Estimates for ideal, clean interfaces

* P63/mmc Ti(0001) on Im-3m Nb(110): ML-r2SCAN+rVV10 W_sep 4.4 J/m2
* V3B2 (100)/YB2 (11-20) interface: ML-r2SCAN+rVV10 W_sep 5.3 J/m2